Surrogate-model predictions

## Nb3Al2C (100)/monoclinic BiVO4 (010) stack
estimated r²SCAN+rVV10 results
remark: this method failed a lab check: work of separation
work of separation per unit area: 2.4 J/m²

## PtIn2 (111)/Os (0001) stack
estimated r²SCAN+rVV10 results
work of separation per unit area: 3.1 J/m²

## Pnma PtSi(101) on P-3m1 PtTe2(0001)
estimated r²SCAN+rVV10 results
work of separation per unit area: 1.1 J/m²

## Fd-3m Pd13Te3(100) on Pm-3m ThRh3(100)
estimated r²SCAN+rVV10 results
work of separation per unit area: 3.5 J/m²

## In (110)/NbAs (103) stack
estimated r²SCAN+rVV10 results
work of separation per unit area: 1.4 J/m²

## TiSi (001)/AgYTe2 (100) stack
estimated r²SCAN+rVV10 results
remark: this method failed a lab check: work of separation
work of separation per unit area: 0.9 J/m²

## P-62m TaN(10-11) on P42/mnm TiO2(110)
estimated r²SCAN+rVV10 results
remark: this method failed a lab check: work of separation
work of separation per unit area: 1.7 J/m²

## V5Si3 (100)/RbBr (100) stack
estimated r²SCAN+rVV10 results
remark: this method failed a lab check: work of separation
work of separation per unit area: 0.8 J/m²

## Pd (111)/MgF2 (101) stack
estimated r²SCAN+rVV10 results
remark: this method failed a lab check: work of separation
work of separation per unit area: 0.6 J/m²

## AgScO2 (01-12)/KO (110) stack
estimated r²SCAN+rVV10 results
work of separation per unit area: 1 J/m²

## interface between Pt (111) and LiCl (001) (rock salt structure)
estimated r²SCAN+rVV10 results
remark: this method failed a lab check: a work of adhesion's change between two substrates
interface separation energy: 0.6 J/m²

## Cr (110)/ZnSnAs2 (110) stack
estimated r²SCAN+rVV10 results
remark: this method failed a lab check: work of separation
work of separation per unit area: 2.5 J/m²

## Pm-3m ThRh3(100) on I4mm Pb2ZrTiO6(110) [perovskite (100)]
estimated r²SCAN+rVV10 results
remark: this method failed a lab check: work of separation
work of separation per unit area: 2.6 J/m²

## TiAlN2 (110) [rock salt (100)]/CsF (100) stack
estimated r²SCAN+rVV10 results
remark: this method failed a lab check: work of separation
work of separation per unit area: 0.9 J/m²

## DyH2 (111)/PbSb2O6 (11-20) stack
estimated r²SCAN+rVV10 results
remark: this method failed a lab check: work of separation
work of separation per unit area: 2.9 J/m²

## TaP (001)/AcOBr (001) stack
estimated r²SCAN+rVV10 results
remark: this method failed a lab check: work of separation
work of separation per unit area: 0.8 J/m²